Estimates from a network trained on simulations for real and hypothetical materials (not simulated directly):

ML-r2SCAN shifted to the HSE06 gap run on CaMg2Mo2W2N10 (space group P-1) finished: ideal solar cell efficiency η (thickness L = 0.5 μm, direct absorption) = 5 %
ML-DFT-r2SCAN run on YHf5Ru6 (space group Cmmm) finished: resistivity–mean free path product along the worst axis = 22 ×10⁻¹⁶ Ω m²
ML-r2SCAN+rVV10 run on Ba2NiRuGe2 (space group P-4m2) finished: net spin moment = 0.02 μ_B/atom
ML-r2SCAN+rVV10 run on ThOsSb (space group F-43m), (110) surface finished: ESS − EV (filled surface states) = 0.18 eV
ML-DFT-r2SCAN run on Ta2V4Mo (space group R-3m) finished: interband imaginary permittivity ε″ at 1.5 eV = 34
ML-r2SCAN shifted to the HSE06 gap run on Ag2MnSiS4 (space group I-42m) finished: predicted E_onset − Eg = 0.15 eV
ML-r2SCAN shifted to the HSE06 gap run on tantalum borate (space group P-1) finished: Abbe value = 38
ML-DFT-r2SCAN run on CsY14Cu (space group Amm2) finished: interband imaginary permittivity ε″ at 1 eV = 33